Machine-learning estimates, not calculations

We ran ML-estimated r2SCAN+rVV10 on ZrRu(100) on La2SiO5(100) (remark: this method failed a lab check: work of separation) and found that its W_sep is 1.86 J m-2.
We ran ML-estimated r2SCAN+rVV10 on NbAu2(10-11) on Zr3O(10-11) and found that its W_sep is 3.42 J m-2.
When Hf(0001) on MoSi2(001) is calculated with ML-estimated r2SCAN+rVV10, the W_sep is 4.36 J m-2.
We ran ML-estimated r2SCAN+rVV10 on Ni3Si(100) on hexagonal CdS(11-20) (remark: this method failed a lab check: work of separation) and found that its W_sep is 2.71 J m-2.
When CoSn(0001) on Li(110) is calculated with ML-estimated r2SCAN+rVV10, the W_sep is 2 J m-2.
When Cmc21 Sr2Nb2O7(010) on Fm-3m ThO2(110) is calculated with ML-estimated r2SCAN+rVV10, the W_sep is 1.79 J m-2.
We ran ML-estimated r2SCAN+rVV10 on CaCN2(11-20) on Ag2GeS3(100) and found that its W_sep is 0.5 J m-2.
When NiSi2(110) on Cr5B3(101) is calculated with ML-estimated r2SCAN+rVV10, the W_sep is 3.86 J m-2.
We ran ML-estimated r2SCAN+rVV10 on ZnAl2O4(100) on CaMg2Sb2(0001) and found that its W_sep is 1.73 J m-2.
We ran ML-estimated r2SCAN+rVV10 on Pt2Ge3(100) on AuSn(10-11) and found that its W_sep is 2.14 J m-2.
When c-BN(100) on MgAl2O4(100) is calculated with ML-estimated r2SCAN+rVV10, the W_sep is 3.21 J m-2.
When Fm-3m Co(111) on Cmcm Nb2B3(010) is calculated with ML-estimated r2SCAN+rVV10, the W_sep is 4.4 J m-2.
We ran ML-estimated r2SCAN+rVV10 on AuZn(110) on MgO2H2(0001) (remark: this method failed a lab check: work of separation) and found that its W_sep is 0.45 J m-2.
We ran ML-estimated r2SCAN+rVV10 on Cu2GeTe3(010) on δ-NbN(100) and found that its W_sep is 0.89 J m-2.
When Fm-3m Pd(110) on Cmce Ga(001) is calculated with ML-estimated r2SCAN+rVV10, the W_sep is 4.06 J m-2.
We ran ML-estimated r2SCAN+rVV10 on P63/mmc LiO(0001) on P-3m1 MgI2(0001) and found that its W_sep is 0.27 J m-2.